Estimated by a model fitted to DFT

[ML-predicted DFT-HSE06] zinc-blende GaP (F-43m), Ta at the Ga position paired with Cl at an interstitial site: pair binding energy (Ta_Ga^{0} + Cl_i^{-1} ⇌ (Ta_Ga–Cl_i)^{-1}, energy released on pairing) = 0.74 eV
[surrogate DFT-HSE06] cassiterite (SnO2), Al at the Sn position paired with C at the O position: pair binding energy (Al_Sn^{-1} + C_O^{+6} ⇌ (Al_Sn–C_O)^{+5}, energy released on pairing) = 3.79 eV
[ML-predicted DFT-HSE06] baddeleyite-type HfO2, N at the O position paired with a Hf vacancy defect (remark: shallow levels aren't counted): transition level (+3/+4) above E_v = 0.27 eV
[estimated DFT-HSE06] C (Fd-3m), W on C's site next to interstitial Mn: pair binding energy (W_C^{0} + Mn_i^{0} ⇌ (W_C–Mn_i)^{0}, energy released on pairing) = 3.13 eV
[ML-DFT-HSE06] 4H-SiC, Cl at an interstitial site paired with N at an interstitial site: pair binding energy (Cl_i^{-1} + N_i^{-1} ⇌ (Cl_i–N_i)^{-2}, energy released on pairing) = 0.76 eV
[ML-DFT-HSE06] zinc-blende GaAs, Ti at the Ga position paired with an As vacancy defect (remark: shallow levels aren't counted): double donor level (+1/+2) above E_v = 0.24 eV
[estimated DFT-HSE06] zircon-type HfSiO4, Be at the Si position paired with Sb at the Hf position: pair binding energy (Be_Si^{-2} + Sb_Hf^{+1} ⇌ (Be_Si–Sb_Hf)^{-1}, energy released on pairing) = 1.14 eV
[ML-estimated DFT-HSE06] theta-Al2O3 (C2/m), Cl on O's site next to Ga on Al's site (remark: shallow levels aren't counted): transition level (−1/+1) above E_v = 5.98 eV
[estimated DFT-r2SCAN] bcc Ta, Vac_Ta-mediated P_Ta diffusion: migration barrier = 1.09 eV
[ML-predicted DFT-HSE06] hexagonal La2O3 (P-3m1), In at the La position paired with Ni at an interstitial site: pair binding energy (neutral defects, energy released on pairing) = 0.59 eV
[ML-estimated DFT-HSE06] zincite (ZnO), N at the O position paired with Mn at an interstitial site: pair binding energy (N_O^{-1} + Mn_i^{+2} ⇌ (N_O–Mn_i)^{+1}, energy released on pairing) = 1.88 eV
[estimated DFT-HSE06] ordered Hf0.5Zr0.5O2 (Pc), Ag at the Hf position paired with Na at the Hf position, ordered alloy (remark: shallow levels aren't counted): transition level (−4/−3) above E_v = 1.96 eV
[estimated DFT-HSE06] ZrSiO4 (I41/amd), Ga on O's site next to Ga on Zr's site: pair binding energy (Ga_O^{+3} + Ga_Zr^{-1} ⇌ (Ga_O–Ga_Zr)^{+2}, energy released on pairing) = 2.74 eV
[ML-estimated DFT-HSE06] diamond cubic Si (Fd-3m), vanadium on a lattice site paired with Cu at an interstitial site (remark: shallow levels aren't counted): donor level (0/+1) above E_v = 0.47 eV
[estimated DFT-HSE06] rutile TiO2 (P42/mnm), Lu at the Ti position paired with Si at the Ti position: pair binding energy (Lu_Ti^{-1} + Si_Ti^{0} ⇌ (Lu_Ti–Si_Ti)^{-1}, energy released on pairing) = 0.1 eV
[surrogate DFT-HSE06] alpha-quartz SiO2, Sc at the Si position paired with F at an interstitial site: pair binding energy (E_F = E_v + E_g/2, energy released on pairing) = -0.43 eV
[surrogate DFT-HSE06] β-Ga2O3 (C2/m), Al at the Ga position paired with Ta at the Ga position (remark: shallow levels aren't counted): double donor level (+1/+2) above E_v = 3.33 eV
[surrogate DFT-HSE06] w-AlN, Ge at the Al position paired with Mn at the Al position: pair binding energy (Ge_Al^{+1} + Mn_Al^{0} ⇌ (Ge_Al–Mn_Al)^{+1}, energy released on pairing) = 0.06 eV
[ML-estimated DFT-HSE06] alpha-quartz GeO2, N at the O position paired with Cu at an interstitial site: pair binding energy (N_O^{-1} + Cu_i^{+1} ⇌ (N_O–Cu_i)^{0}, energy released on pairing) = 1.65 eV
[surrogate DFT-HSE06] 2H-MoS2 (P63/mmc), Ni at the Mo position paired with F at an interstitial site: pair binding energy (p-type limit, E_F = E_v, energy released on pairing) = 0.21 eV
[estimated DFT-HSE06] ZB InP, Cl at the P position paired with O at the P position (remark: shallow levels aren't counted): donor level (0/+1) above E_v = 1.33 eV
[surrogate DFT-HSE06] 2H-WSe2 (P63/mmc), Ga at the W position paired with Ge at the W position: pair binding energy (Ga_W^{-1} + Ge_W^{-1} ⇌ (Ga_W–Ge_W)^{-2}, energy released on pairing) = -0.14 eV
[ML-estimated DFT-HSE06] bixbyite In2O3, Br at the O position paired with S at the O position: pair binding energy (Br_O^{+1} + S_O^{+6} ⇌ (Br_O–S_O)^{+7}, energy released on pairing) = -1.36 eV
[ML-estimated DFT-r2SCAN] SnO (P4/nmm), Ge migration by the interstitial mechanism, tetragonal, charge +2: migration barrier = 0.87 eV
[ML-estimated DFT-HSE06] rhombohedral LaAlO3 (R-3c), interstitial Mn next to interstitial N: pair binding energy (Mn_i^{+4} + N_i^{+2} ⇌ (Mn_i–N_i)^{+6}, energy released on pairing) = -0.96 eV
[ML-predicted DFT-HSE06] zinc-blende ZnSe (F-43m), Ge at the Zn position paired with O at an interstitial site: pair binding energy (E_F = E_v + E_g/2, energy released on pairing) = 0.19 eV
[ML-DFT-HSE06] cubic BN, F at the N position paired with O at the N position (remark: shallow levels aren't counted): triple donor level (+2/+3) above E_v = 2.46 eV
[surrogate DFT-HSE06] C-type Sc2O3, Re at the Sc position paired with N at an interstitial site (remark: shallow levels aren't counted): double donor level (+1/+2) above E_v = 1.86 eV
[ML-predicted DFT-HSE06] bixbyite Y2O3, Ti diffusing interstitially, +1 charge state: migration barrier = 1.93 eV
[ML-estimated DFT-HSE06] alpha-CaF2, N at the F position paired with H at an interstitial site (remark: shallow levels aren't counted): transition level (+3/+4) below E_c = 8.22 eV
[estimated DFT-r2SCAN] wurtzite GaN, Vac_Ga-mediated Mo_Ga diffusion, -2 charge state: migration barrier = 2.58 eV
[estimated DFT-HSE06] monoclinic ZrO2 (P21/c), Fe at the Zr position paired with Ti at the Zr position (remark: shallow levels aren't counted): triple acceptor level (−3/−2) above E_v = 4.16 eV